Machine-learning estimates, not calculations

Task: estimate the ML-HSE06 result for La substituting for Ga paired with Mo in place of one Ga atom in zinc-blende GaP (remark: shallow levels aren't counted).
Answer: ε(0/-1) referenced to the valence band edge 1.75 eV

Q: What does ML-estimated HSE06 give for the Au_C substitutional defect adjacent to P at a site normally held by C in C (Fd-3m) (remark: shallow levels aren't counted)?
A: The +1/0 thermodynamic level (from VBM) is 0.62 eV.

Task: estimate the estimated HSE06 result for a nearest-neighbor pair of a missing oxygen atom and yttrium at a gallium site in β-Ga2O3 (remark: shallow levels aren't counted).
Answer: energy of the +2/0 transition above the valence band top 2.87 eV

Task: estimate the estimated HSE06 result for Sc substituting for Si next to an O atom at an interstitial site in β-Si3N4 (remark: shallow levels aren't counted).
Answer: -1/-3 thermodynamic level (from VBM) 3.08 eV

Q: What does ML-HSE06 give for the nearest-neighbour pair of Mg at a site normally held by Al and the Cl interstitial in alpha-Al2O3 (R-3c) (remark: shallow levels aren't counted)?
A: The +2/+1 level, VBM-referenced is 0.28 eV.

Q: What does ML-estimated HSE06 give for Ge on the Zr sublattice next to Na at an interstitial site in monoclinic ZrO2 (P21/c) (remark: shallow levels aren't counted)?
A: The thermodynamic charge transition level (+1/-1) from the valence band is 3.56 eV.

Task: estimate the ML-predicted HSE06 result for substitutional Cl on the C site paired with the Li_i defect at nearest-neighbour distance in 4H-SiC (P63mc) (remark: shallow levels aren't counted).
Answer: transition level above valence band (+2/+1) 2.3 eV

Task: estimate the ML-HSE06 result for S substituting for O as a nearest neighbour of C on the Ti sublattice in anatase TiO2 (remark: shallow levels aren't counted).
Answer: transition level above valence band (+2/0) 2.48 eV

Q: What does ML-HSE06 give for a complex of W occupying one In site and the F-on-O substitution at nearest-neighbour separation in crystalline InGaZnO4, with Ga and Zn ordered in rows (remark: shallow levels aren't counted)?
A: The ε(+4/+3) − E_V is 1.73 eV.

Task: estimate the ML-predicted HSE06 result for a nearest-neighbor pair of a Li interstitial and a C atom occupying a Si site in α-quartz SiO2 (remark: shallow levels aren't counted).
Answer: transition level above valence band (+1/0) 5.77 eV

Q: What does surrogate HSE06 give for a nearest-neighbor pair of Pt substituting for Si and B on the Ge site in SiGe, ordered as zinc blende (the real alloy is random) (remark: shallow levels aren't counted)?
A: The ε(-1/-2) referenced to the valence band edge is 0.96 eV.

Task: estimate the surrogate HSE06 result for Se replacing an O atom paired with the O vacancy in α-quartz GeO2 (P3121) (remark: shallow levels aren't counted).
Answer: ε(+3/+2) referenced to the valence band edge 0.34 eV

Q: What does ML-HSE06 give for the C_Hf-P_O complex in polar orthorhombic HfO2 (remark: shallow levels aren't counted)?
A: The -1/-3 level, VBM-referenced is 4.72 eV.

Task: estimate the surrogate HSE06 result for the Li interstitial paired with a single S atom replacing Ge at nearest-neighbour distance in diamond-cubic Ge (remark: shallow levels aren't counted).
Answer: +1/-1 charge-state transition energy above the VBM 0.73 eV

Task: estimate the ML-estimated HSE06 result for interstitial Cr in the first coordination shell of the Ag_Si substitutional defect in diamond cubic Si (remark: shallow levels aren't counted).
Answer: E(+1/0) − E_VBM 0.41 eV

Task: estimate the ML-predicted HSE06 result for an extra Mn atom between lattice sites with N at a site normally held by O as its nearest neighbour in Hf0.5Zr0.5O2 in hafnia's polar orthorhombic form, with Hf and Zr in alternate (001) planes (remark: shallow levels aren't counted).
Answer: +3/+2 thermodynamic level (from VBM) 1.75 eV

Task: estimate the surrogate HSE06 result for a nearest-neighbor pair of a Sb_Al substitution and As in place of one N atom in wurtzite AlN (remark: shallow levels aren't counted).
Answer: thermodynamic charge transition level (+1/0) from the valence band 3.55 eV

Task: estimate the ML-estimated HSE06 result for beryllium on the indium site next to scandium on the indium site in c-In2O3 (remark: shallow levels aren't counted).
Answer: 0/-1 thermodynamic level (from VBM) 1.24 eV

Task: estimate the ML-estimated HSE06 result for an extra, interstitial manganese atom beside bromine on the oxygen site in A-La2O3 (remark: shallow levels aren't counted).
Answer: transition level above valence band (0/-2) 4.76 eV

Task: estimate the ML-DFT-HSE06 result for an interstitial vanadium atom next to a substitutional C impurity at the Ga site in GaN (remark: shallow levels aren't counted).
Answer: (3+/4+) thermodynamic transition level above the valence band edge 0.94 eV

Task: estimate the ML-estimated HSE06 result for the Hf_Y-N_i pair in bixbyite Y2O3 (remark: shallow levels aren't counted).
Answer: transition level above valence band (+1/0) 2.25 eV